Estimated by a model fitted to DFT

ML-predicted DFT-HSE06 gives the Zr–Li complex (Zr_i–Li_Zr) in HZO (HfZrO4) (space group Pc) (chemically ordered alloy) (remark: shallow levels aren't counted) a transition level above valence band (-1/-2) of 5.01 eV.
estimated DFT-HSE06 gives the vacancy–Cd complex (VSi–CdSi) in sinoite (disilicon dinitride oxide) a binding energy (positive if they attract) (between neutral defects) of 2.69 eV.